Estimates, from a fitted model

ML-estimated energy gap [eV]
Ba0.3Sr0.7Cu2O2 3.1
Cr₁₅ZrKCs₄S₂₇ 1.1
ZrSO0.08Se0.92 1.4
K₂SiCl₆ 5.4
Bi₆AgCrTe₆S₅ 0.24
Fe2BTe4 0.42
GdH₄NF₄ 7.4
AgEr₃Te₅ 1.1
HgCe₃Rb₃K₂S₈ 2.4
H3B6ClO10 7.3
Cs2AgBi0.67Sb0.33Br6 2.1
Be0.9Cd0.1Se 3.8
RbAsHgS3 (P21/c) 2.3
SrLiN (F-43m) 1.4
InRbO₃ 3.0
MnBi₀.₁₂Sb₁.₈₈Te₄ 0.18
cubic SnAg₈Te₆ (F4̄3m, no. 216) 0.54
As2O0.06S2.94 2.5
ZnBiIO2 2.8
CaCd₂ZnTe₄ 1.8
Nd₀.₀₂Pr₁.₉₈Lu₂IO₉ 3.2
Cd3As0.8P1.2 0.28
KTe₁.₇₃Al₀.₂₇O₆ 2.1
Xe₀.₉₄W₀.₀₆ 6.1